{"compound": "Ti₄Zn₅", "space_group": "I4/mmm", "system": "(110) slab", "method": "ML-DFT-r2SCAN", "adsorption energy of CO by r2SCAN [eV]": -3.09}